Surrogate-model predictions

At the surrogate r²SCAN+rVV10 level, hexagonal YB₂(101̄1)/monoclinic BiVO₄(111̄) (remark: this method failed a lab check: work of separation) shows an ideal work of separation (W_sep) of 2.51 J/m².
At the surrogate r²SCAN+rVV10 level, MgCO₃(101̄4) with a NiAl(110) overlayer (remark: this method failed a lab check: a work of adhesion's change between two substrates) shows a separation work of 0.48 J/m².